Properties predicted by machine learning for known or invented materials (not first-principles results):

## Cs2Rb2Br3F (space group Cmmm)
ML-r2SCAN+rVV10 results
electron effective mass: 0.40 mₑ

## tetragonal AgHg<sub>2</sub>AlSe<sub>4</sub> (space group #121)
ML-HSE06 with spin-orbit coupling where it matters, over all directions results
electron effective mass: 0.085 mₑ

## monoclinic NiAlTaO<sub>5</sub> (space group #14)
ML-r2SCAN meta-GGA results
electron effective mass: 4.1 mₑ

## triclinic C<sub>9</sub>H<sub>6</sub>O<sub>8</sub>Ba<sub>2</sub> (space group #2)
ML-r2SCAN+rVV10 results
electron effective mass: 6.3 mₑ

## orthorhombic Cs<sub>4</sub>Cu<sub>2</sub>BiSb (space group #38)
ML-r2SCAN+rVV10 results
electron effective mass: 0.41 mₑ

## BaCd(SO4)2 (space group P-3m1)
ML-r2SCAN meta-GGA results
electron effective mass: 0.59 mₑ

## benitoite-type KCdP<sub>3</sub>O<sub>9</sub>
ML-r2SCAN meta-GGA results
electron effective mass: 0.55 mₑ

## NiTe6O13 (space group R-3)
ML-r2SCAN+U results
electron effective mass: 4.7 mₑ

## Hg2O(NO3) (space group P21/c)
ML-r2SCAN+rVV10 results
electron effective mass: 0.76 mₑ

## triclinic C<sub>20</sub>H<sub>26</sub>P<sub>4</sub>O<sub>6</sub>S<sub>2</sub> (space group #2)
ML-r2SCAN+rVV10 results
electron effective mass: 4.8 mₑ

## rhombohedral Pb<sub>2</sub>YUS<sub>6</sub> (space group #146)
ML-r2SCAN+rVV10 results
electron effective mass: 11.3 mₑ

## monoclinic RbAuPSeS<sub>2</sub> (space group #12)
ML-r2SCAN+rVV10 results
electron effective mass: 0.41 mₑ

## tetragonal NaZnGaTe<sub>3</sub> (space group #122)
ML-r2SCAN+rVV10 results
electron effective mass: 0.208 mₑ

## rhombohedral FrRb<sub>4</sub>I<sub>5</sub> (space group #166)
ML-r2SCAN+rVV10 results
electron effective mass: 0.35 mₑ

## MnMo3(NO4)6 (space group R3)
ML-r2SCAN+U results
electron effective mass: 10.8 mₑ

## Na5InO4 (space group Pbca)
ML-r2SCAN+U results
electron effective mass: 0.39 mₑ